Calculated results with some random noise added

We ran approximate HSE06 on Lu on Hf's site next to N on O's site in monoclinic HfO2 (remark: the host may rearrange around Lu_Hf–N_O(+5); Lu_Hf–N_O(+5) may not be converged; the host may rearrange around Lu_Hf–N_O(+4)) and found that its transition level above valence band (+5/+4) is 0.34 eV.